Machine-learning estimates, not calculations

* tetragonal Co2B(110)/rhombohedral PdCoO2(01-15) interface: estimated r²SCAN+rVV10 work of separation 3.24 J/m2